Estimated by a model fitted to DFT

ML-r2SCAN+rVV10 predicts that a D8m V₅Si₃(110)/hexagonal NbSi₂(101̄0) junction has a W_sep of 4.2 J/m2.
ML-r2SCAN+rVV10 predicts that a trigonal CaSb₂O₆(101̄2)/hexagonal AlN(112̄0) junction has a W_sep of 2.3 J/m2.
ML-r2SCAN+rVV10 predicts that a fluorite-type PtIn₂(111)/rhombohedral LaAlO₃(011̄2) junction (remark: this method failed a lab check: work of separation) has a W_sep of 1.1 J/m2.
ML-r2SCAN+rVV10 gives La(111)/Mo₂C(111) (remark: this method has passed no lab check, and failed one on pairs that react) a W_sep of 3.1 J/m2.
ML-r2SCAN+rVV10 predicts that a hexagonal AlB₂(0001)/tetragonal Ag₂BaGeS₄(100) junction (remark: this method failed a lab check: work of separation) has a W_sep of 1.2 J/m2.
ML-r2SCAN+rVV10 predicts that a cubic SrTl(110)/cubic Ca₃BiN(110) junction (remark: this method failed a lab check: work of separation) has a W_sep of 0.9 J/m2.
ML-r2SCAN+rVV10 gives a cubic HfO₂(111)/orthorhombic Ca₂Si(100) junction a W_sep of 0.9 J/m2.
ML-r2SCAN+rVV10 gives a tetragonal K₂PtCl₄(001)/NaCl-type HoN(100) junction a W_sep of 0.3 J/m2.
ML-r2SCAN+rVV10 predicts that P63/mmc Co(0001) on P4/nmm LaOBr(001) (remark: this method failed a lab check: work of separation) has a W_sep of 0.4 J/m2.
ML-r2SCAN+rVV10 gives a hexagonal AuSn(101̄0)/hexagonal NdGa₂(101̄1) junction a W_sep of 1.8 J/m2.
ML-r2SCAN+rVV10 gives a M-LiTa₃O₈(110)/pyrochlore Ca₂Ta₂O₇(110) junction a W_sep of 0.6 J/m2.
ML-r2SCAN+rVV10 gives an orthorhombic Cu₃Ge(001)/cubic LaNi₂(100) junction a W_sep of 2.7 J/m2.
ML-r2SCAN+rVV10 predicts that a hexagonal Be(0001)/orthorhombic V₂C(111) junction has a W_sep of 3.8 J/m2.
ML-r2SCAN+rVV10 predicts that Be(0001)/NaF(110) (remark: this method failed a lab check: a work of adhesion's change between two substrates) has a W_sep of 0.5 J/m2.
ML-r2SCAN+rVV10 predicts that an orthorhombic IrGe(101)/tetragonal BaMoO₄(101) junction (remark: this method failed a lab check: work of separation) has a W_sep of 0.5 J/m2.
ML-r2SCAN+rVV10 gives a face-centered cubic Ag(110)/tetragonal YB₄(100) junction a W_sep of 2.3 J/m2.